Estimates for ideal, clean interfaces

Q: What does ML-r2SCAN+rVV10 give for α-Al(111) on a monoclinic Ni$_3$Sn$_4$(001) substrate?
A: The ideal work of separation is 1.9 J/m2.

Q: What does ML-r2SCAN+rVV10 give for cubic ZrRh$_3$(110) on a bcc Nb(110) substrate?
A: The ideal work of separation is 5.1 J/m2.

Task: estimate the ML-r2SCAN+rVV10 result for P63/mmc Tc(10-11) on R-3m PdCoO2(01-12).
Answer: ideal work of separation 3.6 J/m2

Q: What does ML-r2SCAN+rVV10 give for Fm-3m Tl2PtCl6(100) on C2/c GdNbO4(110)?
A: The ideal work of separation is 0.4 J/m2.

Q: What does ML-r2SCAN+rVV10 give for Pm-3m YZn(111) on P-3m1 HfTe2(0001)?
A: The ideal work of separation is 1.3 J/m2.

Q: What does ML-r2SCAN+rVV10 give for monoclinic BiO$_2$(100) on a rhombohedral CdCN$_2$(01$\bar{1}$2) substrate?
A: The ideal work of separation is 0.5 J/m2.

Task: estimate the ML-r2SCAN+rVV10 result for hexagonal TaSi$_2$(0001) on a cubic BaSnO$_3$(110) substrate (remark: this method failed a lab check: work of separation).
Answer: ideal work of separation 2.6 J/m2

Task: estimate the ML-r2SCAN+rVV10 result for chalcopyrite AgGaTe$_2$(110) on a cubic RbI(100) substrate.
Answer: ideal work of separation 0.2 J/m2

Task: estimate the ML-r2SCAN+rVV10 result for tetragonal Ni$_3$P(110) on a bct Pa(101) substrate.
Answer: ideal work of separation 4.1 J/m2

Task: estimate the ML-r2SCAN+rVV10 result for tetragonal Pd$_4$S(001) on a hexagonal Mg(10$\bar{1}$0) substrate.
Answer: ideal work of separation 3.5 J/m2

Task: estimate the ML-r2SCAN+rVV10 result for fcc Rh(110) on an α-NdB$_3$O$_6$(10$\bar{1}$) substrate (remark: this method failed a lab check: work of separation).
Answer: ideal work of separation 1.2 J/m2

Q: What does ML-r2SCAN+rVV10 give for cubic BaS(100) on a cubic ZnSe$_2$(100) substrate?
A: The ideal work of separation is 0.5 J/m2.

Task: estimate the ML-r2SCAN+rVV10 result for tetragonal PdSe(001) on a monoclinic Al$_2$O$_3$(100) substrate.
Answer: ideal work of separation 0.4 J/m2

Task: estimate the ML-r2SCAN+rVV10 result for orthorhombic LaAsTe(101) on a cubic SnF$_3$(100) substrate.
Answer: ideal work of separation 0.5 J/m2

Task: estimate the ML-r2SCAN+rVV10 result for double perovskite Ca$_3$WO$_6$(001) on a cubic AlAs(100) substrate.
Answer: ideal work of separation 2 J/m2

Task: estimate the ML-r2SCAN+rVV10 result for Fm-3m HoS(100) on Pnma Sb2Se3(100) (remark: this method failed a lab check: work of separation).
Answer: ideal work of separation 0.9 J/m2

Task: estimate the ML-r2SCAN+rVV10 result for rutile RuO$_2$(100) on a perovskite GdScO$_3$(100) substrate (remark: this method failed a lab check: work of separation).
Answer: ideal work of separation 2.3 J/m2

Q: What does ML-r2SCAN+rVV10 give for cubic Nb$_3$Pt(110) on a cubic CoSi$_2$(110) substrate?
A: The ideal work of separation is 4.6 J/m2.

Task: estimate the ML-r2SCAN+rVV10 result for P6/mmm HfB2(10-11) on P-3m1 Ag2F(01-11).
Answer: ideal work of separation 2.4 J/m2

Q: What does ML-r2SCAN+rVV10 give for orthorhombic YGe(001) on a tetragonal Sr$_2$Nb$_5$O$_9$(001) substrate?
A: The ideal work of separation is 1.4 J/m2.

Task: estimate the ML-r2SCAN+rVV10 result for orthorhombic Co$_2$Si(100) on an orthorhombic BaGeO$_3$(001) substrate (remark: this method failed a lab check: work of separation).
Answer: ideal work of separation 1.3 J/m2

Q: What does ML-r2SCAN+rVV10 give for cubic YB$_{12}$(110) on a rhombohedral InF$_3$(10$\bar{1}$4) substrate (remark: this method failed a lab check: work of separation)?
A: The ideal work of separation is 2.6 J/m2.

Task: estimate the ML-r2SCAN+rVV10 result for cubic Ti$_2$C(110) on a cubic Ir(110) substrate.
Answer: ideal work of separation 5.7 J/m2

Task: estimate the ML-r2SCAN+rVV10 result for pyrite-type CuS$_2$(100) on a tetragonal ZnGa$_2$Te$_4$(100) substrate (remark: this method failed a lab check: work of separation).
Answer: ideal work of separation 0.3 J/m2

Task: estimate the ML-r2SCAN+rVV10 result for tetragonal NbP(103) on an orthorhombic Nb$_3$B$_4$(101) substrate.
Answer: ideal work of separation 4.3 J/m2

Task: estimate the ML-r2SCAN+rVV10 result for a La(001) coating on V-terminated V$_3$Si(001) (remark: this method has passed no lab check, and failed one on pairs that react).
Answer: ideal work of separation 2.7 J/m2

Q: What does ML-r2SCAN+rVV10 give for face-centered cubic Ag(100) on a tetragonal RbN$_3$(001) substrate (remark: this method failed a lab check: work of separation)?
A: The ideal work of separation is 0.4 J/m2.

Task: estimate the ML-r2SCAN+rVV10 result for tetragonal Hf$_2$Ge(112) on a CsCl-type PrHg(111) substrate.
Answer: ideal work of separation 2.7 J/m2

Q: What does ML-r2SCAN+rVV10 give for tetragonal SrAu$_2$O$_4$(110) on a tetragonal CuAlSe$_2$(110) substrate?
A: The ideal work of separation is 1.7 J/m2.

Task: estimate the ML-r2SCAN+rVV10 result for bcc Nb(110) on a hexagonal Pr(0001) substrate.
Answer: ideal work of separation 2.7 J/m2

Q: What does ML-r2SCAN+rVV10 give for Pnma HfSi(001) on P21/m ZrSe3(001) (remark: this method failed a lab check: work of separation)?
A: The ideal work of separation is 1.1 J/m2.

Q: What does ML-r2SCAN+rVV10 give for hexagonal ZnO(0001)A on a rhombohedral CsICl$_2$(01$\bar{1}$2) substrate?
A: The ideal work of separation is 0.6 J/m2.